Machine-learning estimates, not calculations

Crystal; Space group; Case; Functional; Result
A-La₂O₃; -; carbon-for-oxygen substitution paired with a carbon-for-oxygen substitution (C_O–C_O); surrogate HSE06; binding energy (positive if they attract) (between neutral defects) 3.75 eV
4H-SiC; -; gallium-for-silicon substitution paired with a platinum-for-carbon substitution (Ga_Si–Pt_C); surrogate HSE06; binding energy (positive if they attract) (Ga_Si(-1) + Pt_C(+1) → Ga_Si–Pt_C(0)) 1.11 eV
AlAs; -; manganese-for-aluminum substitution paired with a nitrogen-for-arsenic substitution (Mn_Al–N_As); surrogate HSE06; binding energy (positive if they attract) (Mn_Al(+1) + N_As(0) → Mn_Al–N_As(+1)) 0.24 eV
θ-Al2O3; C2/m; As on O's site next to P on Al's site; ML-HSE06; binding energy (positive if they attract) (As_O(+3) + P_Al(+2) → As_O–P_Al(+5)) -1.79 eV
GaN; -; arsenic-for-gallium substitution paired with an iron-for-gallium substitution (As_Ga–Fe_Ga); ML-estimated HSE06; binding energy (positive if they attract) (As_Ga(0) + Fe_Ga(0) → As_Ga–Fe_Ga(0)) 0.44 eV
monoclinic HfO₂; P2₁/c, #14; lithium at an interstitial site paired with sodium at an interstitial site (Liᵢ–Naᵢ); ML-HSE06; binding energy (positive if they attract) (Li_i(+1) + Na_i(+1) → Li_i–Na_i(+2)) -0.07 eV
beta-Ga2O3; C2/m; La on Ga's site next to N on O's site; ML-HSE06; binding energy (positive if they attract) (Fermi level at mid-gap) -0.35 eV
α-quartz SiO2; P3221; As on Si's site next to interstitial vanadium (V, which isn't a vacancy); surrogate HSE06; binding energy (positive if they attract) (Fermi level at the conduction band's bottom) 0.83 eV
cubic BAs; F-43m; Y on B's site next to interstitial Ni; ML-predicted HSE06; binding energy (positive if they attract) (Y_B(0) + Ni_i(0) → Y_B–Ni_i(0)) 0.16 eV
wurtzite BeO; P63mc; Si on Be's site next to Y on Be's site; ML-estimated HSE06; binding energy (positive if they attract) (between neutral defects) 1.33 eV
monoclinic InGaZnO₄; P2/m, #10; fluorine-for-oxygen substitution paired with a niobium-for-gallium substitution (F_O–Nb_Ga), an ordered alloy; ML-HSE06; binding energy (positive if they attract) (between neutral defects) -0.73 eV
zincblende Si₀.₅Ge₀.₅; F4̄3m, #216; tin-for-silicon substitution paired with iron at an interstitial site (Sn_Si–Feᵢ), an ordered alloy; ML-estimated HSE06; binding energy (positive if they attract) (Fermi level at the valence band's top) 0.05 eV
bixbyite In₂O₃; Ia3̄, #206; aluminum-for-indium substitution paired with a lanthanum-for-indium substitution (Al_In–La_In); estimated HSE06; binding energy (positive if they attract) (Al_In(+1) + La_In(0) → Al_In–La_In(+1)) 0.37 eV
wurtzite AlN; P63mc; Al on N's site next to Ge on Al's site; estimated HSE06; binding energy (positive if they attract) (Al_N(-2) + Ge_Al(+1) → Al_N–Ge_Al(-1)) 2.85 eV
GaAs; -; phosphorus-for-gallium substitution paired with a selenium-for-arsenic substitution (P_Ga–Se_As); ML-HSE06; binding energy (positive if they attract) (P_Ga(0) + Se_As(+1) → P_Ga–Se_As(+1)) 0.72 eV
zircon-type HfSiO₄; -; nitrogen-for-oxygen substitution paired with carbon at an interstitial site (N_O–Cᵢ); ML-HSE06; binding energy (positive if they attract) (between neutral defects) 3.01 eV